Machine-learning estimates, not calculations

formula; method; ideal work of separation [J/m2]
tetragonal Si3Ge(110) [diamond structure (100)] on top of hexagonal CuAlO2(10-10); ML-predicted r2SCAN+rVV10; 1.1